These calculated values have been blurred a little, so none is exact.

According to approximate r2SCAN, the maximum saddle-point energy of jumps in which the solute moves for migration of the Al_Ir–V_Ir pair in iridium (Ir) equals 0.8 eV.
Turning to a C_O-Ti_Hf pair in o-hafnium dioxide (Pca21, orthorhombic), the approximate HSE06 ε(-2/-3) − Ev amounts to 4.9 eV.
We report the approximate r²SCAN with HSE06 band edges barrier height ΦBn for the Ca/GaP(100) metal-semiconductor junction (remark: this method failed a lab check: a barrier's change between two contacts on one III–V crystal; this method failed a lab check: a barrier's change between two nitrides or other such compounds on Si or Ge) as 0.64 eV.
Approximate r²SCAN+rVV10 with HSE06 band edges CBM of Rb2PtCl6 relative to Fe3Al2Si3 for the Rb2PtCl6(111)/Fe3Al2Si3(001) heterointerface: 0.0 eV.
What does approximate r²SCAN+rVV10 with HSE06 band edges give for the VBM of WSeTe relative to MoTeS of 1L-MoTeS/1L-WSeTe (remark: unreliable, as it has next to no gap; this method failed a lab check: barrier for holes)? 1.81 eV.
Going by approximate r2SCAN, the lowest total energy found for defects 4.56 Å apart minus that of the nearest pair in the 0 charge state for Ca on La's site next to F on O's site in rhombohedral LaAlO3 (R-3c) should be 0.02 eV.
Our approximate HSE06 + SOC estimate of the VBM of In0.5Al0.5P relative to In0.125Al0.375Ga0.5As for the Al0.5In0.5P–In0.125Al0.375Ga0.5As heterointerface on a (110) GaAs substrate is -0.7 eV.
